Estimates, from a fitted model

ML-estimated bandgap [eV]:
Fddd K<sub>2</sub>PAgS<sub>4</sub> = 2.8
Bi<sub>4</sub>Se<sub>3</sub>O<sub>4</sub> = 0.8
Fe<sub>8</sub>O<sub>10</sub>I<sub>3</sub> = 1.7
Rb1.9Ag0.1ZnSnTe4 = 1.1
HgIn<sub>6</sub>Cd<sub>3</sub>Na<sub>2</sub>Te<sub>14</sub> = 1.2
Ag<sub>2</sub>WO<sub>3.76</sub>Se<sub>0.24</sub> = 2.7
Mn<sub>3</sub>Se<sub>3</sub>O<sub>10</sub> = 4.1
Cu<sub>3</sub>PS<sub>3.15</sub>Se<sub>0.85</sub> = 2.1